# Estimates from a network trained on simulations for possibly hypothetical materials (not calculations)

[ML-DFT (r2SCAN)] La6Ni in P4/mmm, tetragonal: resistivity times mean free path along worst axis = 25.9 ×10⁻¹⁶ Ω m²
[ML-DFT (r2SCAN)] AlAu2Zr3 in P4/mmm, tetragonal: resistivity times mean free path along worst axis = 19.5 ×10⁻¹⁶ Ω m²
[ML-DFT (r2SCAN)] Fe3HfSbAs in P4/mmm, tetragonal: resistivity times mean free path along worst axis = 38.5 ×10⁻¹⁶ Ω m²
[ML-DFT (r2SCAN)] PtVRhFe in Pmmm, orthorhombic: resistivity times mean free path along worst axis = 13.9 ×10⁻¹⁶ Ω m²
[ML-DFT (r2SCAN)] BiV5Hf6Te5 in I4/m, tetragonal: resistivity times mean free path along worst axis = 75 ×10⁻¹⁶ Ω m²
[ML-DFT (r2SCAN)] Ti8Re5Ge2W5 in C2: resistivity times mean free path along worst axis = 31.5 ×10⁻¹⁶ Ω m²
[ML-DFT (r2SCAN)] Ag2PtMg8 in C2/m, monoclinic: resistivity times mean free path along worst axis = 15.4 ×10⁻¹⁶ Ω m²
[ML-DFT (r2SCAN)] AlPt2Rh5 in Pm, monoclinic: resistivity times mean free path along worst axis = 13.5 ×10⁻¹⁶ Ω m²
[ML-DFT (r2SCAN)] Sc2La6Ba in C2/m, monoclinic: resistivity times mean free path along worst axis = 35.3 ×10⁻¹⁶ Ω m²
[ML-DFT (r2SCAN)] IrFe5Ge2 in P-4m2, tetragonal: resistivity times mean free path along worst axis = 11.8 ×10⁻¹⁶ Ω m²
[ML-r²SCAN+rVV10] MoZr2S6 in C2/m, monoclinic: resistivity times mean free path along worst axis = 287 ×10⁻¹⁶ Ω m²
[ML-DFT (r2SCAN)] Mg2Al3Zn18Pd12 in P-3: resistivity times mean free path along worst axis = 18.2 ×10⁻¹⁶ Ω m²
[ML-DFT (r2SCAN)] H2NTe in R-3m, rhombohedral: resistivity times mean free path along worst axis = 215 ×10⁻¹⁶ Ω m²
[ML-DFT (r2SCAN)] CrAlP in Pnma, orthorhombic: resistivity times mean free path along worst axis = 83 ×10⁻¹⁶ Ω m²
[ML-DFT (r2SCAN)] B15N16 in Cm, monoclinic: resistivity times mean free path along worst axis = 485 ×10⁻¹⁶ Ω m²
[ML-DFT (r2SCAN)] Co3Mn4 in R-3, rhombohedral: resistivity times mean free path along worst axis = 21.5 ×10⁻¹⁶ Ω m²
[ML-DFT (r2SCAN)] Zn3Ce4AgCa2 in P-4m2, tetragonal: resistivity times mean free path along worst axis = 52 ×10⁻¹⁶ Ω m²
[ML-DFT (r2SCAN)] Cu4BaIn15 in I4/mmm, tetragonal: resistivity times mean free path along worst axis = 19.3 ×10⁻¹⁶ Ω m²
[ML-DFT (r2SCAN)] AlAg4Zn2 in P1, triclinic: resistivity times mean free path along worst axis = 14.5 ×10⁻¹⁶ Ω m²
[ML-DFT (r2SCAN)] Ca3Au8Ge3 in C2/m: resistivity times mean free path along worst axis = 30.0 ×10⁻¹⁶ Ω m²
[ML-DFT (r2SCAN)] Ra3ScHf2Te9 in P-3m1: resistivity times mean free path along worst axis = 96 ×10⁻¹⁶ Ω m²
[ML-DFT (r2SCAN)] AgCu2Ca2 in P4/mbm, tetragonal: resistivity times mean free path along worst axis = 17.0 ×10⁻¹⁶ Ω m²
[ML-r²SCAN+rVV10] TaNi2TeSe2 in P21/m: resistivity times mean free path along worst axis = 124 ×10⁻¹⁶ Ω m²
[ML-DFT (r2SCAN)] BiPbNb in Fddd, orthorhombic: resistivity times mean free path along worst axis = 33.3 ×10⁻¹⁶ Ω m²
[ML-DFT (r2SCAN)] Ga3Pd2Y3 in Cmcm, orthorhombic: resistivity times mean free path along worst axis = 35.3 ×10⁻¹⁶ Ω m²
[ML-DFT (r2SCAN)] Ag3Pd2Mg3 in Pmmm, orthorhombic: resistivity times mean free path along worst axis = 11.8 ×10⁻¹⁶ Ω m²
[ML-DFT (r2SCAN)] LaTe2Ta2 in P4/mbm, tetragonal: resistivity times mean free path along worst axis = 53 ×10⁻¹⁶ Ω m²
[ML-r²SCAN+rVV10] Ba8La6SiAg3Bi13 in P-4m2, tetragonal: resistivity times mean free path along worst axis = 389 ×10⁻¹⁶ Ω m²
[ML-DFT (r2SCAN)] Ag2GeIr3RhAu2 in P63mc, hexagonal: resistivity times mean free path along worst axis = 32.3 ×10⁻¹⁶ Ω m²
[ML-DFT (r2SCAN)] Rh2Pt2Ru3Ni in Pmma, orthorhombic: resistivity times mean free path along worst axis = 12.8 ×10⁻¹⁶ Ω m²
[ML-DFT (r2SCAN)] Al6Mg in R-3m, rhombohedral: resistivity times mean free path along worst axis = 7.4 ×10⁻¹⁶ Ω m²
[ML-DFT (r2SCAN)] CuIn5AlLa13 in P4mm, tetragonal: resistivity times mean free path along worst axis = 55 ×10⁻¹⁶ Ω m²